These calculated values have been blurred a little, so none is exact.

Based on approximate HSE, the transition level (+5/+3) above E$_{v}$ for the N$_\text{O}$–Sr$_\text{Zr}$ pair in monoclinic zirconia (P2$_{1}$/c, monoclinic) (remark: N_O–Sr_Zr(+5) may not be converged) is estimated at about 0.8 eV.
Question: For InAs0.125Sb0.875/In0.9375Al0.0625Sb on InSb(001) (remark: a layer has next to no gap), what is the hole barrier from InAs$_{0.125}$Sb$_{0.875}$ into In$_{0.9375}$Al$_{0.0625}$Sb in approximate HSE06+SOC? Answer: about 0.11 eV.
For P for Si in plane 2 (site 1, with 4 Si as neighbours) at a contact of amorphous Co0.50Si0.50 on Si, sample 2, approximate r2SCAN (VASP, relaxed, k points: 4) gives the electron injection barrier shift as about -0.35 eV.
Our approximate HSE estimate of the binding energy E$_{b}$ (Fermi energy at the conduction band edge, positive = bound) for the N$_\text{O}$–Na$_\text{Zn}$ pair in wurtzite zinc oxide (remark: a level of Na_Zn may be missing) is about -0.47 eV.
Turning to diffusion of interstitial W in fluorite-type calcium fluoride (Fm$\bar{3}$m, cubic, q=+2) (remark: 4 of the search's elastic bands or relaxations gave no result, which could hide a lower path; r2SCAN's barrier changed by -0.58 eV from the smaller supercell to the larger, so it may not be converged in the cell's size; The program warned of excitonic_instability at the lowest form or on the highest hop, so an electronic state may not be the lowest; At the highest saddle the closed shell isn't the lowest electronic state), the approximate HSE ΔE$_{m}$ for 3D migration amounts to about 3.71 eV.
The approximate r²SCAN value of the E$_{m}$ (3D, upper bound) for diffusion of interstitial Ag in rhombohedral lithium tantalate (R3c, rhombohedral, q=+2, unpaired electrons: 1) is about 1.9 eV.
Modelling an Al$_\text{Zr}$ center in HZO (HfZrO$_{4}$) (Pc, monoclinic, atomically ordered alloy) (remark: the host may rearrange around Al_Zr(+1)) with approximate r²SCAN, one finds that the donor level (+1/0) above E$_{v}$ is about -0.92 eV.
With approximate r2SCAN+rVV10, the work of separation W$_{sep}$ for the cubic RbCaF$_{3}$ (110)/cubic SiGe (110) interface is about 0.97 J m-2.
With the approximate HSE functional, the binding energy E$_{b}$ (neutral pair from neutral constituents, positive = bound) for P on Te's site next to P on Te's site in zinc-blende CdTe (F-43m) (remark: the host may rearrange around P_Te–P_Te(0)) works out to about 0.65 eV.
Note on the Al$_\text{Zr}$–Ta$_\text{Hf}$ pair in HZO (HfZrO$_{4}$) (Pc, monoclinic, atomically ordered alloy) (remark: some electrons of Al_Zr–Ta_Hf(-3) may be the host's own): triple acceptor level (-2/-3) above E$_{v}$ with approximate r²SCAN is about 5.14 eV.
